BeTe₂Zn (space group Pmn2₁, No. 31), point defect Cuᵢ by an ML model of the study of a defect (r2SCAN, against HSE06's band edges) (remark: further charges may be stable) -> E_form (mid-gap Fermi level, growth conditions favoring the defect) 1.81 eV
Au₇HgLaPt₄ (space group Imm2, No. 44) by ML-r²SCAN -> formation enthalpy -0.31 eV atom⁻¹
GdAlO₃(001)/Ge(100) junction by ML-r2SCAN+rVV10 with HSE06 band edges (remark: 4f levels left out) -> ΔE_v (film relative to the substrate) -4.08 eV
Sr2MgGe9S12 (space group P-1) by ML-r2SCAN+rVV10 -> rigidity modulus 24.0 GPa
Ba₂Be₆O₃₁Sn₈Sr₇ (space group P2, No. 3) by ML-r²SCAN -> bulk modulus B_0 149 GPa
AuNa₄Tl (space group Fmmm, No. 69), neutral point defect V(Tl), Tl-rich by ML-r²SCAN -> ΔE_f 0.83 eV
Br₂Cu₂O (space group Pmmn, No. 59) by ML-r2SCAN and HSE06 -> ion-clamped dielectric constant 4.47
a-Y₀.₅Si₀.₅O₁.₅N₀.₁₇/GaN gate stack by ML-r2SCAN with hybrid band edges (remark: a learned potential made the glass; this method failed a lab check) -> ΔE_c (insulator relative to the semiconductor) 2.55 eV
RbPbMnF6 (space group C2) by ML-r2SCAN+U+rVV10 -> formation enthalpy -2.76 eV atom⁻¹
P₂Se₇W (space group P-1, No. 2) by ML-G0W0 with spin-orbit coupling -> predicted E_g 1.62 eV
AlCrSe₃ (space group Pnma, No. 62), point defect Bi(Cr) by ML-HSE06 (remark: further charges may be stable) -> (+1/0) thermodynamic transition level above the valence band edge 0.42 eV
melt-quenched amorphous silicon calcium oxynitride (Si₀.₆₄Ca₀.₃₆O₀.₉₀₇N₀.₄₈₉) by an ML model of a learned potential -> density 2.97 g cm⁻³